formula  symmetry  functional  highest electromechanical coupling constant K² (thickness mode) [%]
orthorhombic PbBi2Sb2O9  Cmc21, no. 36  ML-r2SCAN meta-GGA  8.79
trigonal SrTiIrO6  P312, no. 149  ML-r2SCAN+U and HSE06  0.27
BaSrZnSb2  Cmc21  ML-r2SCAN+rVV10 and r2SCAN  13.47
hexagonal RhSF  P63mc, no. 186  ML-r2SCAN meta-GGA  2.12
tetragonal tungsten tetrachloride oxide  I4, no. 79  ML-r2SCAN+rVV10 and r2SCAN  15.08
cubic germanium carbide  F-43m, no. 216  ML-r2SCAN meta-GGA  0.00
monoclinic C10H24BrP2NaO5  C2, no. 5  ML-r2SCAN+rVV10 and r2SCAN  1.88
hexagonal Na8Mn2ZnFe2O3F14  P6mm, no. 183  ML-r2SCAN+U and HSE06  0.48